ML-r2SCAN with spin–orbit coupling gives Hf2GeO6 [P2/c] a spin-splitting coefficient α<sub>VB</sub> of 0.0000 eV Å.